Machine-learning estimates, not calculations

Formula; Symmetry; Case; Theory; Remark; Result
wurtzite GaN; P63mc; nearest-neighbor pair of Si at a N site and C in place of one N atom; ML-HSE06; -; binding energy of the complex formed via C_N(-1) + Si_N(-1) → C_N–Si_N(-2) -0.37 eV
monoclinic HfO2; -; vacancy on the Hf sublattice paired with the Mo-on-Hf substitution at nearest-neighbour distance; ML-HSE06; shallow levels aren't counted; (-2/-3) level measured from the valence band maximum 3.7 eV